Machine-learning estimates, not calculations

formula  symmetry  system  theory  remark  result
monoclinic Ga₂O₃  -  P–S defect pair (PO–SO)  ML-hybrid DFT (HSE06)  -  pair binding energy (P_O••• + S_O•• → (P_O-S_O)•••••, energy released on pairing) -0.13 eV
molybdenite (MoS₂)  No. 194  B–Ti defect pair (BMo–TiMo)  ML-estimated hybrid DFT (HSE06)  -  pair binding energy (B_Mo′ + Ti_Mo× → (B_Mo-Ti_Mo)′, energy released on pairing) 0.56 eV
monoclinic ZnGaInO₄  No. 10  Be–Ta defect pair (BeGa–TaIn), chemically ordered alloy  surrogate hybrid DFT (HSE06)  shallow levels aren't counted  ε(+2/+1) − Ev 0.18 eV
monoclinic HfO₂  No. 14  N–N defect pair (Nᵢ–Nᵢ)  ML-predicted hybrid DFT (HSE06)  -  pair binding energy (EF at midgap, energy released on pairing) 1.32 eV
bixbyite Sc₂O₃  -  Ag–P defect pair (AgSc–PO)  estimated hybrid DFT (HSE06)  shallow levels aren't counted  ε(+5/+3) − Ev 1.17 eV
zinc-blende GaSb  No. 216  migration of the Ti interstitial, +4 charge state  ML-predicted hybrid DFT (HSE06)  -  migration barrier 1.65 eV
hexagonal GaN  -  Mg–vacancy defect pair (MgGa–VN)  surrogate hybrid DFT (HSE06)  -  pair binding energy (Mg_Ga′ + V_N••• → (Mg_Ga-V_N)••, energy released on pairing) 1.63 eV
Si-I  -  S–Fe defect pair (S_Si–Feᵢ)  estimated hybrid DFT (HSE06)  -  pair binding energy (neutral pair from neutral constituents, energy released on pairing) 0.96 eV
cubic InP  No. 216  Ta–H defect pair (Ta_In–Hᵢ)  ML-predicted hybrid DFT (HSE06)  -  pair binding energy (EF at the VBM, energy released on pairing) -0.53 eV
monoclinic ZrO₂  No. 14  migration of the Ga interstitial, -1 charge state  estimated hybrid DFT (HSE06)  -  migration barrier 2.13 eV
β-Si₃N₄  -  Sc–Ti defect pair (ScSi–TiSi)  ML-hybrid DFT (HSE06)  -  pair binding energy (Sc_Si× + Ti_Si× → (Sc_Si-Ti_Si)×, energy released on pairing) 0.17 eV
periclase (MgO)  -  B–Cr defect pair (B_Mg–Crᵢ)  surrogate hybrid DFT (HSE06)  shallow levels aren't counted  ε(+1/0) − Ev 5.55 eV